ML-DFT-r2SCAN predicts that IrHg2Ti7Ca14Se32 (Immm) has a bulk modulus of 53 GPa. ML-r2SCAN+rVV10 gives BiCd2CoNb (P4/mmm) a bulk modulus of 92 GPa. ML-DFT-r2SCAN gives Al3Ta10Zr9C3N9 (P4/mmm) a bulk modulus of 239 GPa. ML-r2SCAN+rVV10 predicts that ThZrBi (I4/mmm) has a bulk modulus of 90 GPa. ML-DFT-r2SCAN predicts that Np2Pt2Bi (P4/mbm) has a bulk modulus of 98 GPa. ML-r2SCAN+rVV10 gives HgCa2Si (Fm-3m) a bulk modulus of 48.9 GPa. ML-DFT-r2SCAN predicts that Sr3Ga4Al2 (C2/m) has a bulk modulus of 46.2 GPa. ML-r2SCAN+U gives RaFeF4 (I4/mcm) a bulk modulus of 60 GPa. ML-DFT-r2SCAN predicts that W5V9La11Se36S4 (Pmm2) has a bulk modulus of 70 GPa. ML-DFT-r2SCAN gives W2ReC (Cmcm) a bulk modulus of 364 GPa. ML-r2SCAN+U predicts that V2Cu2Tl3O8 (P-1) has a bulk modulus of 29.8 GPa. ML-DFT-r2SCAN predicts that Al2BaSe4 (Fddd) has a bulk modulus of 32.5 GPa.